Task: estimate the ML-r2SCAN result for monoclinic Mg2 Se3 Te1 Zn2 [C2].
Answer: electronic dielectric permittivity εel (r2SCAN meta-GGA) 5.46

Task: estimate the ML-r2SCAN with HSE06's shift result for FeSbSe glass (atomic ratio Fe:Sb:Se = 47:20:33) (remark: a learned potential made the glass; this method failed a lab check).
Answer: predicted Tauc band gap 1.67 eV